## CaAl2O4 (calcium monoaluminate) (Pnma), (100) slab
ML-r²SCAN results
IP: 3.84 eV

## mercury calcium selenide Hg2CaSe6 (P21/c), (11-2) slab
ML-r²SCAN+rVV10 results
IP: 5.32 eV

## strontium tungsten oxide Sr7W4O19 (C2/m), (310) slab
ML-r²SCAN results
IP: 6.24 eV

## CuGa3O5 (P-6m2), (11-20) surface
ML-r²SCAN+U+rVV10 results
IP: 5.44 eV

## Yb2LuBr2Cl4 (010) (P-1)
ML-r²SCAN results
IP: 3.13 eV

## sodium lithium bismuth oxide NaLiBi2O4 (P21/c), (010) slab
ML-r²SCAN+rVV10 results
IP: 4.98 eV

## KBa4Sb3O (100) (I4/mcm)
ML-r²SCAN+rVV10 results
IP: 2.37 eV

## CsBr (caesium bromide) (Pm-3m), (110) slab
ML-r²SCAN results
IP: 5.60 eV

## V2Ga3Fe3As4O24 (10-1) (P-1)
ML-r²SCAN+U results
IP: 7.54 eV

## HgTe2O7 (30-2) (P21/c)
ML-r²SCAN results
IP: 7.65 eV

## magnesium titanium oxide Mg4Ti3O10 (P-1), (210) slab
ML-r²SCAN results
IP: 6.78 eV

## RePOCl8 (Pnma), (201) surface
ML-r²SCAN results
IP: 6.66 eV